Machine-learning estimates, not calculations

Q: What does ML-estimated HSE06 hybrid DFT give for a defect pair of interstitial copper and interstitial nitrogen in m-hafnium oxide?
A: The complex binding energy (energy cost of separating the pair) for Cuᵢ•• + Nᵢ•• ⇌ (Cuᵢ-Nᵢ)•••• is -0.54 eV.